Neural-network predictions for real and hypothetical materials (not calculations):

Within ML-r²SCAN+rVV10, amorphous Na/Al-doped SiO$_2$ (11 cation % Na and 7 cation % Al) (remark: a learned potential made the glass) is found to have a ΔE$_{form}$ of -2.96 eV per atom.
a CaH$_2$V$_2$O$_7$(110) slab in C2/c (from the bulk band edges) was studied in ML-r2SCAN meta-GGA, where its valence band maximum below the vacuum level equals 8.15 eV.